Estimates for ideal, clean interfaces

estimated r2SCAN+rVV10 run on Co2Si(001) (Pnma) on a ScNbO4(010) (P2/c) substrate (remark: this method failed a lab check: work of separation) finished: work of separation per unit area = 1.03 J/m2
estimated r2SCAN+rVV10 run on ZnSe(100) (F-43m) on a K2MgH4(001) (I4/mmm) substrate finished: work of separation per unit area = 0.76 J/m2
estimated r2SCAN+rVV10 run on Ti(0001)–HfSi(111) interface (remark: this method has passed no lab check, and failed one on pairs that react) finished: interface separation energy = 4.13 J/m2
estimated r2SCAN+rVV10 run on R-3m Y2C(0001) on Pnnm NiSb2(101) finished: work of separation per unit area = 2.63 J/m2
estimated r2SCAN+rVV10 run on Pt(111) (Fm-3m) on a MnF2(110) (P42/mnm) substrate (remark: this method failed a lab check: work of separation) finished: work of separation per unit area = 0.69 J/m2
estimated r2SCAN+rVV10 run on CuPd(110) on ZnF2(110) (rutile structure) (remark: this method failed a lab check: a work of adhesion's change between two substrates) finished: interface separation energy = 0.75 J/m2
estimated r2SCAN+rVV10 run on Ga(100) (Cmce) on a WB(001) (I41/amd) substrate finished: work of separation per unit area = 2.44 J/m2
estimated r2SCAN+rVV10 run on MgBr2(0001) (P-3m1) on a Bi2O2Se(101) (I4/mmm) substrate finished: work of separation per unit area = 0.25 J/m2
estimated r2SCAN+rVV10 run on P-6m2 MoC(11-20) on Pnma LaGaO3(001) (remark: this method failed a lab check: work of separation) finished: work of separation per unit area = 1.63 J/m2
estimated r2SCAN+rVV10 run on R-3c IrF3(10-14) on Ia-3 Lu2O3(110) finished: work of separation per unit area = 2.77 J/m2
estimated r2SCAN+rVV10 run on ScNbO4(010) (P2/c) on a CdTe(110) (F-43m) substrate finished: work of separation per unit area = 0.33 J/m2
estimated r2SCAN+rVV10 run on Cmcm HfGe2(010) on I41/a BaMoO4(112) (remark: this method failed a lab check: work of separation) finished: work of separation per unit area = 1.09 J/m2
estimated r2SCAN+rVV10 run on Cs2PtCl6(110) (Fm-3m) on a LaOF(100) (P4/nmm) substrate finished: work of separation per unit area = 0.33 J/m2
estimated r2SCAN+rVV10 run on ScGe(001) (Cmcm) on a Bi3Se4(0001) (R-3m) substrate finished: work of separation per unit area = 1.23 J/m2
estimated r2SCAN+rVV10 run on Nb5B6(010) (Cmmm) on a LaTe(100) (Fm-3m) substrate finished: work of separation per unit area = 2.33 J/m2
estimated r2SCAN+rVV10 run on Ir(111) (Fm-3m) on a TlI(010) (Cmcm) substrate (remark: this method failed a lab check: work of separation) finished: work of separation per unit area = 1.03 J/m2
estimated r2SCAN+rVV10 run on Zr5Al3C(10-10) (P63/mcm) on a LaRu2(100) (Fd-3m) substrate finished: work of separation per unit area = 3.47 J/m2
estimated r2SCAN+rVV10 run on Hf5Ge3(10-10) (P63/mcm) on a Mg2Si(110) (Fm-3m) substrate (remark: this method failed a lab check: work of separation) finished: work of separation per unit area = 2.73 J/m2
estimated r2SCAN+rVV10 run on ScPd3(100) (Pm-3m) on a BaHBr(001) (P4/nmm) substrate (remark: this method failed a lab check: work of separation) finished: work of separation per unit area = 0.73 J/m2
estimated r2SCAN+rVV10 run on Sn(100) (I41/amd) on a RbSmO2(0001) (R-3m) substrate (remark: this method failed a lab check: work of separation) finished: work of separation per unit area = 0.33 J/m2
estimated r2SCAN+rVV10 run on NbRu(110) (P4/mmm) on a NdS(100) (Fm-3m) substrate finished: work of separation per unit area = 2.13 J/m2
estimated r2SCAN+rVV10 run on Sr2GeSe4(100) (Ama2) on a ScTaO4(110) (P2/c) substrate finished: work of separation per unit area = 0.75 J/m2
estimated r2SCAN+rVV10 run on SnTe(100) (Fm-3m) on a BaSe3(001) (P-421m) substrate finished: work of separation per unit area = 0.34 J/m2
estimated r2SCAN+rVV10 run on CaZn2P2(10-11) (P-3m1) on a PbTiO3(100) (P4mm) substrate finished: work of separation per unit area = 1.21 J/m2
estimated r2SCAN+rVV10 run on Co2Si(101) (Pnma) on a SmRh(110) (Pm-3m) substrate finished: work of separation per unit area = 3.51 J/m2
estimated r2SCAN+rVV10 run on P63/mmc Nb2AlC(10-10) on Fm-3m Al(100) finished: work of separation per unit area = 2.36 J/m2
estimated r2SCAN+rVV10 run on LaRu2(100) (Fd-3m) on a Cr3C2(001) (Pnma) substrate finished: work of separation per unit area = 4.02 J/m2
estimated r2SCAN+rVV10 run on Mg4Nb2O9(0001) (P-3c1) on a CaCO3(0001) (R-3c) substrate finished: work of separation per unit area = 1.22 J/m2
estimated r2SCAN+rVV10 run on Ag(111) on ZrSi(111) (FeB structure) (remark: this method has passed no lab check, and failed one on pairs that react) finished: interface separation energy = 2.21 J/m2
estimated r2SCAN+rVV10 run on Ga2O3(0001) (R-3c) on a Mg4Ta2O9(0001) (P-3c1) substrate finished: work of separation per unit area = 2.26 J/m2
estimated r2SCAN+rVV10 run on Ni(111) (Fm-3m) on a ZrC(100) (Fm-3m) substrate finished: work of separation per unit area = 2.87 J/m2
estimated r2SCAN+rVV10 run on PrHg(110) (Pm-3m) on a Tc(10-10) (P63/mmc) substrate finished: work of separation per unit area = 3.05 J/m2